Machine-learning estimates, not calculations

At the surrogate hybrid DFT (HSE06) level, a defect pair of Ta replacing Hf and the Cr interstitial in monoclinic HfO2 shows a binding energy (positive if they attract) (between neutral defects) of 0.56 eV.

According to ML-predicted hybrid DFT (HSE06), a defect pair of B replacing Si and the N interstitial in 4H-SiC has a binding energy (positive if they attract) (B_Si(0) + N_i(+2) → B_Si–N_i(+2)) of 2.97 eV.

According to ML-estimated hybrid DFT (HSE06), a defect pair of As replacing N and the Ni interstitial in w-AlN has a binding energy (positive if they attract) (As_N(0) + Ni_i(-1) → As_N–Ni_i(-1)) of 0.6 eV.

At the ML-predicted hybrid DFT (HSE06) level, a defect pair of P replacing O and P replacing O in B1 MgO shows a binding energy (positive if they attract) (Fermi level at mid-gap) of 1.35 eV.

At the ML-predicted hybrid DFT (HSE06) level, a defect pair of the Sr vacancy and the C interstitial in antiferrodistortive TiSrO3 shows a binding energy (positive if they attract) (between neutral defects) of 5.81 eV.

At the ML-hybrid DFT (HSE06) level, interstitial Cu next to interstitial H in C in Fd-3m shows a binding energy (positive if they attract) (Cu_i(0) + H_i(-1) → Cu_i–H_i(-1)) of 1.16 eV.

At the ML-predicted hybrid DFT (HSE06) level, a defect pair of a Be antisite on the O site and Se replacing O in wurtzite BeO in P6_3mc shows a binding energy (positive if they attract) (Be_O(+2) + Se_O(0) → Be_O–Se_O(+2)) of 1.59 eV.

According to estimated hybrid DFT (HSE06), Zr on Ga's site next to Zr on Ga's site in wurtzite GaN in P63mc has a binding energy (positive if they attract) (between neutral defects) of -0.08 eV.

At the ML-hybrid DFT (HSE06) level, a defect pair of P replacing O and interstitial O in alpha-quartz SiO2 shows a binding energy (positive if they attract) (P_O(+1) + O_i(0) → P_O–O_i(+1)) of 4.83 eV.

At the estimated hybrid DFT (HSE06) level, a defect pair of the Fe interstitial and the Fe interstitial in diamond cubic Si in Fd-3m shows a binding energy (positive if they attract) (between neutral defects) of 0.35 eV.

According to estimated hybrid DFT (HSE06), a defect pair of W replacing Sn and the Fe interstitial in rutile SnO2 has a binding energy (positive if they attract) (between neutral defects) of 0.45 eV.

According to ML-hybrid DFT (HSE06), a defect pair of C replacing N and Sc replacing Si in Si2N2O in Cmc2_1 has a binding energy (positive if they attract) (C_N(+1) + Sc_Si(+1) → C_N–Sc_Si(+2)) of 1.01 eV.